crystal & symmetry & case & functional & result \\
\hline
Ge5Se6 & R-3m & (11-23) surface & ML-RPBE & E_ads(H) from RPBE 0.2 eV \\
(101) Cd2SiS4 surface & I-42m & - & an ML model of the study of adsorption in HSE06+D4 (starting from r2SCAN's structures) & ΔE_ads of H (HSE06-D4) 1.3 eV \\
Ta-Be compound Ta2Be3 & Cmcm & (010) surface plane & an ML model of the study of adsorption in HSE06+D4 (starting from r2SCAN's structures) & ΔE_ads of H (HSE06-D4) -1.3 eV \\
Ta7Sb (tantalum antimonide) & Fm-3m & (111) surface plane & an ML model of the study of adsorption in HSE06+D4 (starting from r2SCAN+rVV10's structures) & ΔE_ads of H (HSE06-D4) -1.3 eV \\
Zr16Ni3Bi8Rh & P21/m & (012) surface & ML-RPBE & E_ads(O) from RPBE -2.8 eV \\
Hf-Zr-Ru compound HfZr2Ru3 & P4/mmm & (103) surface plane & ML-RPBE & E_ads(O) from RPBE -2.0 eV \\
La-Sc-Ag compound La2ScAg3 & P4/mmm & (101) surface plane & an ML model of the study of adsorption in HSE06 (starting from r2SCAN's structures) & HSE06 adsorption energy of OH -2.2 eV \\
Cu8SiBPd3 & Cm & (011) surface & an ML model of the study of adsorption in HSE06 (starting from r2SCAN's structures) & H adsorption energy (HSE06) -0.5 eV \\
YTiIr2 & R-3m & (10-14) surface & ML-RPBE & E_ads(H) from RPBE -0.7 eV \\
Ho6TaSi2Ge4Os2 & Cmmm & (021) surface & ML-RPBE & E_ads(N) from RPBE -1.5 eV \\
Sr2InBiAs (strontium indium bismuth arsenide) & P21/m & (001) surface plane & an ML model of the study of adsorption in HSE06+D4 (starting from r2SCAN+rVV10's structures) & ΔE_ads of O (HSE06-D4) -0.4 eV \\
Tb-Cu-Ga compound Tb2Cu12Ga5 & R-3m & (10-11) surface plane & ML-RPBE & E_ads(H) from RPBE -0.4 eV \\
Sc2InO2 & I4/mmm & (110) surface & ML-RPBE & E_ads(S) from RPBE -1.8 eV \\
Co-Be-Al compound CoBeAl3 & Cmcm & (111) surface plane & ML-RPBE & E_ads(H) from RPBE -0.4 eV \\
(100) calcium chromite spinel surface & - & - & ML-RPBE & E_ads(O) from RPBE 0.7 eV \\
(10-1) ferric oxide surface & C2/m & - & an ML model of the study of adsorption in HSE06 (starting from r2SCAN's structures) & HSE06 adsorption energy of H2O -0.8 eV \\